Estimates from a network trained on simulations for real and hypothetical materials.

Calculations on Th vacancy in Mg2ThSiN4 [P3121] with ML-hybrid DFT (HSE06) (remark: further charges may be stable) yield an E(0/+1) - E_VBM of 1.01 eV. With ML-DFT (r2SCAN), we obtain for a single sulfur impurity atom in Hf [P6_3/mmc, no. 194] a solution energy relative to the elemental solute of -0.46 eV. Calculations on the (110) As4Hf2SrY surface [Imma, no. 74] with ML-DFT (r2SCAN) yield a vacuum work function of 3.22 eV. Calculations on amorphous Al35Pb33Zr32 oxide with ML-r2SCAN+rVV10 (remark: a learned potential made the glass) yield an elastic modulus of 71 GPa.